Machine-learning estimates, not calculations

With ML-r2SCAN+rVV10, we obtain for SrNb₄O₆ (001) (P4/mmm) grown on NbTe₄ (100) (P4/mcc) a work of separation of 1.2 J/m².
Calculations on Re (0001) (P6₃/mmc) grown on ScGe (001) (Cmcm) with ML-r2SCAN+rVV10 yield a work of separation of 3.2 J/m².
With ML-r2SCAN+rVV10, we obtain for P-6m2 NbN(10-10) on Fd-3m YPt2(111) a work of separation of 2.5 J/m².
Calculations on TiGe₂ (010) (Fddd) grown on Ni₃Ge (110) (Pm3̄m) with ML-r2SCAN+rVV10 yield a work of separation of 3.8 J/m².
Calculations on TaS₃ (101̄) (P2₁/m) grown on Nb₂B₃ (010) (Cmcm) with ML-r2SCAN+rVV10 yield a work of separation of 2.5 J/m².
Calculations on Pd₂Si (101̄0) (P6̄2m) grown on HfO₂ (111̄) (P2₁/c) with ML-r2SCAN+rVV10 (remark: this method failed a lab check: work of separation) yield a work of separation of 1.4 J/m².
Calculations on Ti (0001) (P6₃/mmc) grown on ZnS (111)A (F4̄3m) with ML-r2SCAN+rVV10 (remark: this method failed a lab check: work of separation) yield a work of separation of 2.1 J/m².
With ML-r2SCAN+rVV10, we obtain for SiC₂N₄ (100) (Pn3̄m) grown on K₂O (110) (Fm3̄m) a work of separation of 1.1 J/m².